Predictions of a model fitted to DFT for possibly hypothetical materials (not calculations).

| formula | theory | remark | result |
|---|---|---|---|
| SiS₂ (010) (Ibam)/Ba₂Bi₂O₅ (10-1) (P2₁/c) junction | ML-r2SCAN+rVV10 with HSE06 band edges | - | VBM of SiS₂ relative to Ba₂Bi₂O₅ -2.21 eV |
| Na₂Se (110) (Fm-3m)/Cu₂CdGeTe₄ (001) (I-42m) junction | ML-r2SCAN+rVV10 with HSE06 band edges | - | VBM of Na₂Se relative to Cu₂CdGeTe₄ -1.38 eV |
| NdRhO₃ (011) (Pnma)/GeS (100) (Pnma) junction, lattice match 2 | ML-r2SCAN+rVV10 with HSE06 band edges | 4f levels left out | VBM of NdRhO₃ relative to GeS -0.53 eV |
| CdTe (110) (F-43m)/ZrO₂ (101) (P4₂/nmc) junction | ML-r2SCAN+rVV10 with HSE06 band edges | - | VBM of CdTe relative to ZrO₂ 2.95 eV |
| SrN₆ (001) (Fddd)/Sr₃P₄ (110) (Fdd2) junction | ML-r2SCAN+rVV10 with HSE06 band edges | - | VBM of SrN₆ relative to Sr₃P₄ -2.70 eV |
| P2/c Lu2WO6(001) on P42/nmc ZrO2(100), fit 3 | ML-r2SCAN+rVV10 with HSE06 band edges | - | VBM of Lu₂WO₆ relative to ZrO₂ -0.12 eV |
| SrO (100) (Fm-3m)/Ge (100) (Fd-3m) junction, lattice match 2 | ML-r2SCAN+rVV10 with HSE06 band edges | - | VBM of SrO relative to Ge -3.17 eV |
| I4/mcm BaTe2(101) on Fm-3m KBr(100) | ML-r2SCAN+rVV10 with HSE06 band edges | - | VBM of BaTe₂ relative to KBr 2.96 eV |
| HfSiO₄ (100) (I4₁/amd)/BeO₂H₂ (011) (P2₁2₁2₁) junction | ML-r2SCAN+rVV10 with HSE06 band edges | - | VBM of HfSiO₄ relative to BeO₂H₂ -0.07 eV |
| Pm-3m TlCl(110) on Fd-3m Ge(100) | ML-r2SCAN+rVV10 with HSE06 band edges | - | VBM of TlCl relative to Ge -2.20 eV |
| R-3m SrCN2(01-12) on P-4m2 CdZnTe2(112) [zincblende (110)] | ML-r2SCAN+rVV10 with HSE06 band edges | - | VBM of SrCN₂ relative to CdZnTe₂ -1.35 eV |
| F-43m GaSb(110) on Fm-3m Rb2PtCl6(100) | ML-r2SCAN+rVV10 with HSE06 band edges | - | VBM of GaSb relative to Rb₂PtCl₆ 2.29 eV |
| SrH₂ (001) (Pnma)/CdS (110) (F-43m) junction | ML-r2SCAN+rVV10 with HSE06 band edges | - | VBM of SrH₂ relative to CdS -0.64 eV |
| CaS (100) (Fm-3m)/CeO₂ (111) (Fm-3m) junction | ML-r2SCAN+rVV10 with HSE06 band edges | - | VBM of CaS relative to CeO₂ 1.69 eV |
| CaZnF₄ (001) (I4₁/a)/P (010) (Cmce) junction | ML-r2SCAN+rVV10 with HSE06 band edges | - | VBM of CaZnF₄ relative to P -5.75 eV |
| MgBr₂ (0001) (P-3m1)/CuInSe₂ (101) (I-42d) junction | ML-r2SCAN+rVV10 with HSE06 band edges | - | VBM of MgBr₂ relative to CuInSe₂ -2.32 eV |
| HfZrO₄ (001) (P-1) [baddeleyite (001)]/GaSb (110) (F-43m) junction | ML-r2SCAN+rVV10 with HSE06 band edges | - | VBM of HfZrO₄ relative to GaSb -3.82 eV |
| AlF₃ (10-14) (R-3c)/MnF₂ (100) (P4₂/mnm) junction, lattice match 2 | ML-r2SCAN+rVV10 with HSE06 band edges | - | VBM of AlF₃ relative to MnF₂ -3.81 eV |
| MgNb₂O₆ (100) (Pbcn)/MgTi₂O₅ (001) (Cmcm) junction | ML-r2SCAN+rVV10 with HSE06 band edges | - | VBM of MgNb₂O₆ relative to MgTi₂O₅ -0.47 eV |
| MoS₂ (0001) (P6₃/mmc)/BaPdS₂ (110) (Cmcm) junction, lattice match 2 | ML-r2SCAN+rVV10 with HSE06 band edges | - | VBM of MoS₂ relative to BaPdS₂ -0.56 eV |
| Cmc21 Si2N2O(110) on Fm-3m SrSe(100) | ML-r2SCAN+rVV10 with HSE06 band edges | - | VBM of Si₂N₂O relative to SrSe -1.33 eV |
| ZnS (110) (F-43m)/SrSb₂O₆ (11-20) (P-31m) junction | ML-r2SCAN+rVV10 with HSE06 band edges | - | VBM of ZnS relative to SrSb₂O₆ 2.46 eV |
| Fm-3m CaS(100) on Cmcm InI(010) | ML-r2SCAN+rVV10 with HSE06 band edges | - | VBM of CaS relative to InI -1.19 eV |
| R-3m RbLuS2(0001) on P4/nmm BaZrN2(001) | ML-r2SCAN+rVV10 with HSE06 band edges | - | VBM of RbLuS₂ relative to BaZrN₂ -0.21 eV |
| F-43m YNiSb(110) on C2/c LuNbO4(110) | ML-r2SCAN+rVV10 with HSE06 band edges | - | VBM of YNiSb relative to LuNbO₄ 4.16 eV |
| SrWO₄ (101) (I4₁/a)/HfO₂ (110) (Pca2₁) junction | ML-r2SCAN+rVV10 with HSE06 band edges | - | VBM of SrWO₄ relative to HfO₂ -0.85 eV |
| Sr₄As₂O (001) (I4/mmm)/InPO₄ (011) (Cmcm) junction | ML-r2SCAN+rVV10 with HSE06 band edges | - | VBM of Sr₄As₂O relative to InPO₄ 3.29 eV |
| R-3c PrAlO3(10-11) on Pnma AlO2H(100) | ML-r2SCAN+rVV10 with HSE06 band edges | 4f levels left out | VBM of PrAlO₃ relative to AlO₂H 0.05 eV |
| RbH (110) (Fm-3m)/CuI (100) (F-43m) junction | ML-r2SCAN+rVV10 with HSE06 band edges | - | VBM of RbH relative to CuI -0.91 eV |
| Ba₃SiO₅ (001) (I4/mcm)/Sc₂Te₃ (001) (Fddd) junction | ML-r2SCAN+rVV10 with HSE06 band edges | - | VBM of Ba₃SiO₅ relative to Sc₂Te₃ -1.44 eV |
| AlGaAs₂ (100) (P-4m2) [zincblende (110)]/MgAl₂O₄ (110) (Fd-3m) junction | ML-r2SCAN+rVV10 with HSE06 band edges | - | VBM of AlGaAs₂ relative to MgAl₂O₄ 4.05 eV |
| Pmc21 ScAlN2(010) [wurtzite (10-10)] on Fm-3m LiF(100) | ML-r2SCAN+rVV10 with HSE06 band edges | - | VBM of ScAlN₂ relative to LiF 5.33 eV |